compound & symmetry & system & theory & result \\
\hline
BaSO$_{3}$ & P2$_{1}$/m, no. 11 & - & ML-HSE06 & predicted band gap with spin-orbit coupling 5.90 eV \\
YZrGa$_{4}$ & P4/mmm, no. 123 & - & ML-r²SCAN & rms Fermi velocity 6.60 ×10⁵ m/s \\
K$_{3}$Ga$_{3}$MnO$_{8}$ & R$\bar{3}$m, no. 166 & - & ML-r²SCAN+U & electron mass (in the ab plane) 1.47 m_e \\
Cu$_{2}$In$_{2}$N$_{3}$Te & C2, no. 5 & - & ML-r²SCAN & vibrational free energy (600 K) -107 meV/atom \\
Rb$_{2}$CuNiF$_{6}$ & P2/c, no. 13 & - & ML-r²SCAN+U & predicted least direct gap 2.15 eV \\
ThIrGa & P-62m & - & ML-r²SCAN & absorption of a small sphere in water (700 to 1350 nm) 5.20 μm²/μm³ \\
cubic HgF$_{2}$ & - & (211) facet & ML-r²SCAN & filled surface states above valence top 0.263 eV \\
MnTe$_{3}$Se$_{8}$ & R$\bar{3}$m, no. 166 & - & ML-r²SCAN+rVV10 & largest spin moment within a sphere 3.37 μB \\
Cs$_{2}$TiBrCl$_{5}$ & I4mm, no. 107 & - & ML-r²SCAN+rVV10 & hole mass (along c) 2.23 m_e \\
ZnAg$_{4}$ & I4/m, no. 87 & - & ML-r²SCAN & interband ε2 (1.25 eV) 2.86 \\
CaAu$_{5}$Zn$_{2}$ & Immm, no. 71 & - & ML-r²SCAN & states at Fermi level with spin-orbit coupling 0.325 per eV per atom \\
Sc3CuZn3Ge2 & P-62m & - & ML-r²SCAN & mean sound speed 3.76 km/s \\
Y2PtSi3 & P6/mmm & - & ML-r²SCAN & vibrational free energy (50 K) 39.6 meV/atom \\
NaLi$_{3}$CaAl$_{4}$Zn$_{3}$F$_{24}$ & P$\bar{3}$1c, no. 163 & - & ML-r²SCAN & vibrational free energy (50 K) 60.0 meV/atom \\
CdAs$_{3}$ & C2/m, no. 12 & - & ML-r²SCAN+rVV10 & daylight through a 10 nm film 31.9 % \\
P63/mmc Nb2GaC(0001) on Fm-3m VH2(111) & - & - & ML-r²SCAN+rVV10 & contact potential 0.27 eV \\